tetragonal PrAlN2 [P-4m2]
functional: ML-HSE06
remark: 4f levels left out
predicted band gap: 1.8 eV

orthorhombic LiTiWO4 [Ccc2]
functional: ML-r²SCAN+U
bulk elastic modulus: 130 GPa